Surrogate-model predictions

Task: estimate the ML-estimated HSE06 result for silicon-site antimony next to silicon-site tin in alpha-quartz silica (remark: shallow levels aren't counted).
Answer: charge-state transition level (1+/1-) referenced to the VBM 4.47 eV

Task: estimate the surrogate HSE06 result for hafnium-site niobium next to hafnium-site niobium in monoclinic hafnium oxide (P21/c) (remark: shallow levels aren't counted).
Answer: charge-state transition level (1-/2-) referenced to the VBM 4.8 eV

Q: What does ML-predicted HSE06 give for zirconium-site zinc next to a zirconium monovacancy in monoclinic zirconia (remark: shallow levels aren't counted)?
A: The charge-state transition level (2-/4-) referenced to the VBM is 2.32 eV.

Task: estimate the ML-estimated HSE06 result for oxygen-site arsenic next to hafnium-site gallium in monoclinic ordered Hf0.5Zr0.5O2 (Pc) (ordered alloy phase) (remark: shallow levels aren't counted).
Answer: charge-state transition level (2-/4-) referenced to the VBM 5.5 eV

Q: What does ML-HSE06 give for gallium-site titanium next to carbon in an interstitial position in β-gallium oxide (C2/m) (remark: shallow levels aren't counted)?
A: The charge-state transition level (3+/2+) referenced to the VBM is 2.01 eV.